Properties predicted by machine learning for real and hypothetical materials.

crystal	symmetry	case	functional	result
SrMo4O8(AsO4)2	I-42m, no. 121	calculated at 300 K	ML-r²SCAN+U	isotopically pure lattice thermal conductivity 2.1 W m⁻¹ K⁻¹
Cs2TlBiS3	P-1, no. 2	calculated at 300 K	ML-r²SCAN+rVV10	isotopically pure lattice thermal conductivity 0.32 W m⁻¹ K⁻¹
La2HfO5	Pnma	at 300 K	ML-r²SCAN	isotopically pure lattice thermal conductivity 4 W m⁻¹ K⁻¹
PbMg(BO3)2	R-3	at 300 K	ML-r²SCAN+rVV10	isotopically pure lattice thermal conductivity 11 W m⁻¹ K⁻¹
PtTh11S24	P-31m	temperature: 300	ML-r²SCAN+rVV10	r2SCAN-BTE orientationally averaged lattice thermal conductivity at room temperature in the isotopically pure limit 2.5 W m⁻¹ K⁻¹
Fe4Si3O12	I-42d, no. 122	temperature: 300	ML-r²SCAN	r2SCAN-BTE orientationally averaged lattice thermal conductivity at room temperature in the isotopically pure limit 7 W m⁻¹ K⁻¹
Y6SnHgTe3Au2S12	I-42m, no. 121	temperature: 300	ML-r²SCAN	r2SCAN-BTE orientationally averaged lattice thermal conductivity at room temperature in the isotopically pure limit 0.8 W m⁻¹ K⁻¹
C10H10N2O2	P21/c, no. 14	calculated at 300 K	ML-r²SCAN+rVV10	isotopically pure lattice thermal conductivity 2.1 W m⁻¹ K⁻¹
BeMgSi2As4	I-4, no. 82	calculated at 300 K	ML-r²SCAN	isotopically pure lattice thermal conductivity 35 W m⁻¹ K⁻¹
MnRu2O6	Pca21, no. 29	calculated at 300 K	ML-r²SCAN+U	isotopically pure lattice thermal conductivity 19 W m⁻¹ K⁻¹
Ag3SbSe3	R3c, no. 161	calculated at 300 K	ML-r²SCAN+rVV10	isotopically pure lattice thermal conductivity 0.4 W m⁻¹ K⁻¹
SrSc2Te2Se2	P212121	at 300 K	ML-r²SCAN+rVV10	isotopically pure lattice thermal conductivity 1.6 W m⁻¹ K⁻¹